{"formula": "BaLa2Tb2HfO8", "sg": "P1", "xc": "ML-r2SCAN meta-GGA", "hole mass [m_e]": 1.4}
{"formula": "Nb3Sn contact on H-terminated diamond(110)", "xc": "ML-r2SCAN with HSE06 band edges", "remark": "this method failed a lab check", "electron barrier [eV]": 4.9}
{"formula": "SrF2(110) with a ZrSi2(021) overlayer, fit 4", "xc": "ML-r2SCAN+rVV10 with HSE06 band edges", "remark": "this method failed a lab check", "electron barrier [eV]": 3.4}
{"formula": "RbLuCdTe3", "sg": "Cmcm", "case": "Cd–Lu antisite pair, charge: 0", "xc": "ML-r2SCAN+rVV10", "energy to exchange two nearby atoms [eV]": 1.4}
{"formula": "Mg7Ti6Ga4Cu4Rh", "sg": "P1", "xc": "ML-r2SCAN meta-GGA", "bulk modulus [GPa]": 92}
{"formula": "BiOBr(001) with a TiB2(10-11) overlayer", "xc": "ML-r2SCAN+rVV10 with HSE06 band edges", "remark": "this method failed a lab check", "electron barrier [eV]": -0.5}
{"formula": "R-3c Ti2O3(0001) on Fm-3m Cs2SnCl6(111)", "xc": "ML-r2SCAN+rVV10", "remark": "this method failed a lab check", "work of separation [J/m²]": 1.4}
{"formula": "ZrPdCu2", "sg": "Pmmn", "xc": "ML-r2SCAN meta-GGA", "bulk modulus [GPa]": 157}
{"formula": "melt-quenched amorphous titanium germanium tungsten oxide (Ti0.56Ge0.3W0.14O2.14)", "xc": "ML-r2SCAN+rVV10", "remark": "a learned potential made the glass", "density [g/cm³]": 4.3}
{"formula": "Tl2Cu2USe4", "sg": "C2/m", "case": "substitutional silicon on the uranium site", "xc": "ML-HSE06 hybrid DFT", "remark": "further charges may be stable", "transition level above valence band (+1/0) [eV]": 0.3}
{"formula": "BaCa3Ga4Au4O16", "sg": "Pmmm", "xc": "ML-r2SCAN meta-GGA", "mean linear thermal expansion at 300 K [ppm/K]": 9}
{"formula": "TlCl(110) deposited on GaSb(110), fit 3", "xc": "ML-r2SCAN+rVV10 with HSE06 band edges", "valence offset (film less substrate) [eV]": -2.2}
{"formula": "YZr2", "sg": "Cmcm", "xc": "ML-r2SCAN meta-GGA", "energy of formation [eV per atom]": 0.1}
{"formula": "InxGa1−xAs (x = 0.8125)–In0.4375Al0.5625As0.8125P0.1875 heterointerface, (001) orientation, at the in-plane lattice constant of GaAs", "xc": "ML-HSE06+SOC", "remark": "this method failed a lab check", "electron barrier from the first layer into the second [eV]": 0.8}
{"formula": "Cmcm Pd3S(001) on Pm-3m KZnF3(110)", "xc": "ML-r2SCAN+rVV10 with HSE06 band edges", "remark": "this method failed a lab check", "electron barrier [eV]": 2.2}
{"formula": "Rb2Se(111) deposited on TaON(100)", "xc": "ML-r2SCAN+rVV10 with HSE06 band edges", "valence offset (film less substrate) [eV]": 2.4}
{"formula": "Sr4TiNi2PtO10", "sg": "R-3c", "case": "at 300 K", "xc": "ML-r2SCAN meta-GGA", "isotopically pure lattice thermal conductivity [W/(m K)]": 3.2}
{"formula": "AlZn2Co", "sg": "P4/mmm", "xc": "ML-r2SCAN meta-GGA", "energy of formation [eV per atom]": -0.1}
{"formula": "Ti2PtSn", "sg": "R-3m", "xc": "ML-r2SCAN meta-GGA", "shear modulus [GPa]": 52}
{"formula": "Fm-3m Co2MnSi(110) on P4/nmm BaHfN2(001)", "xc": "ML-r2SCAN+rVV10 with HSE06 band edges", "remark": "this method failed a lab check", "electron barrier [eV]": 1.7}
{"formula": "Cr6Co4P5(0 1 0) surface", "sg": "Imm2", "xc": "ML-RPBE", "adsorption energy of CO by RPBE [eV]": -1.8}
{"formula": "BaAl4Sb2O12", "sg": "I4/m", "xc": "ML-r2SCAN meta-GGA", "bulk modulus [GPa]": 159}
{"formula": "interface between CdIr and amorphous SiO2", "xc": "ML-r2SCAN meta-GGA", "remark": "a learned potential made the glass; this method failed a lab check", "effective work function [eV]": 3.8}
{"formula": "Zn4Te3MoO16", "sg": "I4_1/a", "case": "substitutional terbium on the zinc site", "xc": "ML-r2SCAN with HSE06 band edges", "remark": "further charges may be stable; 4f levels left out", "transition level above valence band (+1/0) [eV]": 3.1}
{"formula": "Fm-3m Cs2PbCl6(100) on I-42d AgAlSe2(101)", "xc": "ML-r2SCAN+rVV10", "remark": "this method failed a lab check", "work of separation [J/m²]": 0.3}
{"formula": "Pr2Fe17C3(21-37) surface", "sg": "R-3m", "xc": "ML-RPBE", "adsorption energy of O by RPBE [eV]": -1.5}
{"formula": "melt-quenched amorphous Se-S-Ge-Sb (24 at.% S, 13 at.% Ge and 4 at.% Sb, balance Se)", "xc": "ML-r2SCAN+rVV10", "remark": "a learned potential made the glass", "Young's modulus [GPa]": 12}
{"formula": "interface between Zr3Sn and amorphous HfO2", "xc": "ML-r2SCAN meta-GGA", "remark": "a learned potential made the glass", "unrelaxed work of separation [J/m²]": 2.7}
{"formula": "Y3Cu6NiSb4O5", "sg": "Cm", "xc": "ML-r2SCAN meta-GGA", "predicted band gap [eV]": 0.0}
{"formula": "KCuS", "sg": "Pnma", "case": "substitutional chromium on the copper site, in the growth that favours it most", "xc": "ML-r2SCAN+rVV10 with HSE06 band edges", "remark": "further charges may be stable", "formation energy with Fermi level in mid gap [eV]": 2.7}
{"formula": "K3Mn2Cl7", "sg": "Cmc21", "xc": "ML-HSE06 hybrid DFT", "predicted band gap [eV]": 5.4}
{"formula": "CaYAgSe3", "sg": "C2/m", "case": "Se vacancy", "xc": "ML-DD-RSH-CAM", "remark": "further charges may be stable", "transition level above valence band (+1/0) [eV]": 1.0}